Estimated by a model fitted to DFT

ML-estimated DFT-HSE06 gives F migration by the vacancy mechanism in InGaAs2 (P-4m2) (ordered zinc-blende, on As's site, paired with a vacancy of As, charge -1) a migration barrier of 2.39 eV.
ML-estimated DFT-r2SCAN predicts that diffusion of the Si(Ga)-Vac(Ga) complex in zinc-blende GaSb (F-43m, No. 216) (q = 0) has a migration barrier of 1.69 eV.
ML-predicted DFT-HSE06 predicts that diffusion of interstitial vanadium in 4H-SiC (P63mc, No. 186) (q = +2) has a migration barrier of 3.14 eV.
ML-estimated DFT-r2SCAN gives diffusion of the F(Te)-Vac(Te) complex in zinc-blende ZnTe (F-43m, No. 216) (q = +1) a migration barrier of 2.04 eV.
ML-predicted DFT-r2SCAN gives diffusion of the S(Se)-Vac(Se) complex in zinc-blende ZnSe (F-43m, No. 216) (q = +2) a migration barrier of 1.47 eV.
surrogate DFT-HSE06 predicts that diffusion of interstitial C in rock-salt MgO (Fm-3m, No. 225) (q = -2) has a migration barrier of 2.27 eV.
ML-DFT-HSE06 predicts that diffusion of the Se(N)-Vac(N) complex in wurtzite AlN (P63mc, No. 186) (q = +2) has a migration barrier of 4.8 eV.
ML-predicted DFT-HSE06 gives diffusion of interstitial B in rutile GeO2 (P42/mnm, No. 136) (q = +3) a migration barrier of 0.91 eV.
estimated DFT-HSE06 predicts that Cd migration by the vacancy mechanism in Ge (Fd-3m) (diamond-cubic, on Ge's site, paired with a vacancy of Ge, charge -1) has a migration barrier of 1.18 eV.
ML-DFT-HSE06 gives diffusion of interstitial Y in rhombohedral TaLiO3 (R3c, No. 161) (q = +3) a migration barrier of 2.58 eV.
estimated DFT-r2SCAN gives Re migration by the interstitial mechanism in HfO2 (P21/c) (monoclinic, charge +1) a migration barrier of 3.24 eV.
ML-predicted DFT-HSE06 gives Pd migration by the interstitial mechanism in ZrSiO4 (I41/amd) (zircon-type, charge +2) a migration barrier of 0.83 eV.